Q: What does ML-r2SCAN+rVV10 with HSE06 band edges give for Ir(001) on YF3(111) (β-YF3 structure)?
A: The E_c − E_F at the interface is 4.84 eV.

Task: estimate the ML-r2SCAN+rVV10 with HSE06 band edges result for Mo (110) deposited on YAlO₃ (001) (orthorhombic perovskite structure).
Answer: E_c − E_F at the interface 3.03 eV

Task: estimate the ML-r2SCAN+rVV10 with HSE06 band edges result for Sb (0001) deposited on CaWO₄ (001) (scheelite structure).
Answer: E_c − E_F at the interface 1.40 eV

Q: What does ML-r2SCAN+rVV10 with HSE06 band edges give for Sn(100) on MgCO3(10−14) (calcite structure)?
A: The E_c − E_F at the interface is 2.70 eV.

Q: What does ML-r2SCAN+rVV10 with HSE06 band edges give for Cr (110) deposited on La₂O₃ (0001) (A-type sesquioxide structure)?
A: The E_c − E_F at the interface is 1.09 eV.

Task: estimate the ML-r2SCAN+rVV10 with HSE06 band edges result for Pt₃Sn (111) deposited on MgO (001) (rock salt structure).
Answer: E_c − E_F at the interface 4.05 eV

Q: What does ML-r2SCAN+rVV10 with HSE06 band edges give for CuAu(101) on LaScO3(010) (orthorhombic perovskite structure)?
A: The E_c − E_F at the interface is 3.55 eV.

Task: estimate the ML-r2SCAN+rVV10 with HSE06 band edges result for CuZn (110) deposited on Na₂O (110) (antifluorite structure).
Answer: E_c − E_F at the interface 0.77 eV

Task: estimate the ML-r2SCAN+rVV10 with HSE06 band edges result for Sn (100) deposited on BeAl₂O₄ (100) (olivine structure).
Answer: E_c − E_F at the interface 4.97 eV

Q: What does ML-r2SCAN+rVV10 with HSE06 band edges give for Ru (0001) deposited on LiF (110) (rock salt structure)?
A: The E_c − E_F at the interface is 6.19 eV.

Q: What does ML-r2SCAN+rVV10 with HSE06 band edges give for Ir (001) deposited on Nb₂O₅ (111) (B-type pentoxide structure)?
A: The E_c − E_F at the interface is 0.90 eV.

Task: estimate the ML-r2SCAN+rVV10 with HSE06 band edges result for Ti (0001) deposited on LiAlO₂ (100) (γ-LiAlO2 structure).
Answer: E_c − E_F at the interface 1.74 eV

Q: What does ML-r2SCAN+rVV10 with HSE06 band edges give for Pb(111) on TiO2(110) (rutile structure)?
A: The E_c − E_F at the interface is 0.52 eV.

Task: estimate the ML-r2SCAN+rVV10 with HSE06 band edges result for Sb (0001) deposited on Ta₃N₅ (011) (pseudobrookite structure).
Answer: E_c − E_F at the interface 0.06 eV

Task: estimate the ML-r2SCAN+rVV10 with HSE06 band edges result for Sb (0001) deposited on LaAlO₃ (101̄0) (rhombohedral perovskite structure).
Answer: E_c − E_F at the interface 2.23 eV

Task: estimate the ML-r2SCAN+rVV10 with HSE06 band edges result for NiAl (110) deposited on BeAl₂O₄ (101) (olivine structure).
Answer: E_c − E_F at the interface 4.30 eV